Surrogate-model predictions

At the ML-estimated r2SCAN+rVV10 level, cubic Ni3Ge(111) on top of cubic YZn(111) shows an interface separation energy of 3.2 J m⁻².

At the ML-estimated r2SCAN+rVV10 level, orthorhombic Sb2Se3(100) on top of cubic NaCl(110) shows an interface separation energy of 0.24 J m⁻².

According to ML-estimated r2SCAN+rVV10, I4/mcm Ta2B(001) on Fd-3m Ge(110) (remark: this method failed a lab check: work of separation) has an interface separation energy of 3.42 J m⁻².

According to ML-estimated r2SCAN+rVV10, P63/mmc Ru2B3(10-12) on Fm-3m Rh(100) has an interface separation energy of 4.84 J m⁻².

At the ML-estimated r2SCAN+rVV10 level, K2NiF4-type Ba2ZrS4(001) on top of rhombohedral NaYS2(10-14) shows an interface separation energy of 0.57 J m⁻².

According to ML-estimated r2SCAN+rVV10, hexagonal Hf2S(10-12) on top of orthorhombic Ni2Si(100) has an interface separation energy of 4.14 J m⁻².

At the ML-estimated r2SCAN+rVV10 level, orthorhombic CaBr2(100) on top of rhombohedral RbTbS2(10-14) shows an interface separation energy of 0.3 J m⁻².

According to ML-estimated r2SCAN+rVV10, C15 PrPt2(111) on top of L12 PaIr3(100) has an interface separation energy of 4.55 J m⁻².

According to ML-estimated r2SCAN+rVV10, tetragonal CoGa3(100) on top of cubic Si(100) (remark: this method failed a lab check: work of separation) has an interface separation energy of 2.36 J m⁻².

According to ML-estimated r2SCAN+rVV10, rhombohedral Ti8C5(01-12) on top of tetragonal MgSiAs2(101) (remark: this method failed a lab check: work of separation) has an interface separation energy of 1.88 J m⁻².

According to ML-estimated r2SCAN+rVV10, B2 TbZn(110) on top of cubic PdCu3(100) has an interface separation energy of 3.29 J m⁻².

At the ML-estimated r2SCAN+rVV10 level, Im-3m W(110) on Im-3m Li(111) shows an interface separation energy of 2.51 J m⁻².